The following values are all machine-learning estimates of the named functional's results, rather than calculations or measurements. Some random noise has been added.

The ML-DFT-r2SCAN value of the dopant segregation energy (positive if the dopant prefers the semiconductor interior to every interface site) for the Cu_i defect at the silicon(100) face beneath a layer of YIr (remark: an idealized interface) is about -1.9 eV.
Evaluating the interfacial segregation energy (energy at the preferred interface site, taking the semiconductor interior as zero) for Ag at an interstitial site at the plane of contact between diplatinum silicide (ThH2 type) and SiGe(100) (remark: an idealized interface) with ML-DFT-r2SCAN gives -2.2 eV.
Checked the ML-DFT-HSE06 Eb (energy cost of separating the pair) for neutral defects for an yttrium vacancy defect complexed with a copper atom occupying an yttrium lattice site in cubic yttria (Ia-3) and got 0.40 eV.
The ML-DFT-r2SCAN value of the segregation energy for interstitial Al at the interface between SiN0.52O1.22 and silicon(100) (remark: an idealized interface; a learned potential made the glass) is about -1.9 eV.
Note on Sn at a site normally held by Si at the interface between niobium digermanide and silicon(100) (remark: an idealized interface): bulk-to-interface transfer energy (dopant energy at the best interface site minus that in the semiconductor) with ML-DFT-r2SCAN is -0.5 eV.
ML-DFT-r2SCAN segregation energy (best interface site versus semiconductor bulk, negative values favour pile-up) for HfSn on silicon(100) with the Ga-on-Si substitution at the interface (remark: an idealized interface): -0.9 eV.
